Estimates, from a fitted model

For each compound: ML-estimated enthalpy of formation [eV/atom]; ML-estimated linear thermal expansion coefficient [10⁻⁶/K]; ML-estimated melting temperature T_m [K]; ML-estimated room-temperature thermal conductivity [W/m·K]
DyO₂: -3.4 9.7 2452 5.2
Rb₆NiPt₃Cl₂₀: -1.4 40.3 750 0.81
Mn₇SbGeAsO₁₅: -2.0 9.4 1573 2.93
YCr₂: 0.09 9.3 1570 5.6
CoH2MoO5: -1.5 14.5 938 2.10
Se₈O (Pca2₁): -0.09 28.3 432 0.91
V₅Te₄: -0.49 15.6 1603 3.41
Ge₂N₂: -0.18 9.3 1425 51
NaAlGe₂O₆: -2.4 7.8 1577 5.4
thallium(III) selenide: -0.23 20.4 645 0.54
KAlH₂CO₅: -2.1 20.8 896 1.88
Ga4Ag12S13: -0.41 11.8 1057 0.376
RbIBr2 (Pnma): -1.1 50.0 524 0.464
IrIn: -0.20 10.3 1753 33.7
InAg: -0.07 24.0 666 68
B₄AsIF₈: -2.3 25.7 376 1.70
C₆I₄O₂ (P2₁/c): 0.02 26.9 671 2.43
Bi₃AsO₆: -1.3 14.8 1060 1.01
Ba3O4: -2.6 16.0 1590 1.31
NbMo₂: -0.04 5.3 2579 62
H2MoO5Se: -1.3 23.6 640 1.62
KBrCl₂: -1.2 46.7 409 0.70
SrIn4: -0.35 20.5 822 16.7
Ta₆Si₅: -0.58 7.8 2574 16.0
MnAg2Al: -0.09 18.1 1219 44.9
Sn₃Se: -0.25 18.5 679 13.3
LiH₂F₃: -2.2 33.9 354 3.01
divanadium nitride: -1.0 7.7 2359 31.6
K₃Li₂LaMnF₁₂: -3.3 23.6 911 1.32
CaMn2: 0.02 17.5 1289 4.92
Co₃B₂P₆H₂O₂₂: -2.2 11.8 1090 2.85
Ti2O2C2: -1.8 10.0 2070 13.2